Machine-learning estimates, not calculations

| Crystal | Space group | System | Functional | Remark | (+/2+) CTL above the VBM [eV] |
|---|---|---|---|---|---|
| monoclinic HfO2 | P21/c | vacancy of Hf next to interstitial vanadium (V, which isn't a vacancy) | ML-estimated HSE | shallow levels aren't counted | 0.92 |